These calculated values have been blurred a little, so none is exact

Calculations on a La_Hf substitution next to a Si_Hf substitution in polar orthorhombic HfO2 with approximate HSE06 yield a binding energy (positive if they attract) (between neutral defects) of 0.6 eV.